{"compound": "LuAu4", "space_group": "No. 87", "method": "ML-r2SCAN", "reflectance (450 nm) [%]": 53.9}